ML-DFT-r2SCAN predicts that the S impurity in Ni at T = 800 K has a free energy of grain boundary segregation of -1.2 eV.
ML-DFT-r2SCAN gives the Zr impurity in Ag at T = 600 K a free energy of grain boundary segregation of -0.1 eV.
ML-DFT-r2SCAN gives O in Al at 650 K a free energy of grain boundary segregation of -0.3 eV.
ML-DFT-r2SCAN gives the Sn impurity in Cu at T = 800 K a free energy of grain boundary segregation of -0.6 eV.
ML-DFT-r2SCAN gives the H impurity in Ti at T = 550 K a free energy of grain boundary segregation of 0.0 eV.
ML-DFT-r2SCAN predicts that P in Ni at 400 K has a free energy of grain boundary segregation of -1.1 eV.
ML-DFT-r2SCAN predicts that the Rh impurity in Ti at T = 550 K has a free energy of grain boundary segregation of -0.5 eV.
ML-DFT-r2SCAN gives Ru in Au at 600 K a free energy of grain boundary segregation of -0.1 eV.